triclinic In4Cu6NiAu4O2 in P1
functional: ML-r²SCAN
bulk modulus: 118 GPa